Machine-learning estimates, not calculations

| compound | symmetry | case | method | binding energy E_b ((Mg_Hf–W_Hf)^1- from Mg_Hf^2- + W_Hf^1+, energy cost of separating the pair) [eV] |
|---|---|---|---|---|
| HfO2 | Pca21 | Mg on Hf's site next to W on Hf's site | ML-estimated hybrid DFT (HSE06) | 0.56 |